Within ML-r²SCAN, orthorhombic Ag2AlSe4Sn (I222, no. 23) is found to have a stiffness coefficient c66 of 11.0 GPa.

orthorhombic CuGaRuZr (Pmmm, no. 47) was studied in ML-r²SCAN, where its stiffness coefficient c66 equals 82.9 GPa.

Within ML-r²SCAN, monoclinic As5Zr (P21/m, no. 11) is found to have a stiffness coefficient c66 of 41.8 GPa.

orthorhombic Ge2In3La2PdZr (Amm2, no. 38) was studied in ML-r²SCAN, where its stiffness coefficient c66 equals 53.0 GPa.

Within ML-r²SCAN, tetragonal Ag2Ba2Ca (P4/mbm, no. 127) is found to have a stiffness coefficient c66 of 12.5 GPa.

tetragonal BiCa8Se5 (I-4, no. 82) was studied in ML-r²SCAN+rVV10, where its stiffness coefficient c66 equals 23.3 GPa.

Within ML-r²SCAN, tetragonal Co2Fe7GeTh2Y5 (I4/mcm, no. 140) is found to have a stiffness coefficient c66 of 35.0 GPa.

Within ML-r²SCAN, tetragonal IrLaP (I41md, no. 109) is found to have a stiffness coefficient c66 of 46.5 GPa.

Within ML-r²SCAN, orthorhombic GaMnZn4 (Cmmm, no. 65) is found to have a stiffness coefficient c66 of 51.9 GPa.

monoclinic Ga4Pt5 (C2/m, no. 12) was studied in ML-r²SCAN, where its stiffness coefficient c66 equals 57.7 GPa.

Within ML-r²SCAN+rVV10, triclinic As20Bi2Cd3H12O12 (P-1, no. 2) is found to have a stiffness coefficient c66 of 8.9 GPa.

orthorhombic CoCuO16Pb14 (Pmmm, no. 47) was studied in ML-r²SCAN+U, where its stiffness coefficient c66 equals 29.1 GPa.